Surrogate-model predictions

Calculations on substitutional C on the O site as a nearest neighbour of one W atom in place of a host Ga atom in beta-Ga2O3 [C2/m] with ML-HSE06 yield a complex binding energy with E_F at the conduction band's bottom of 1.29 eV.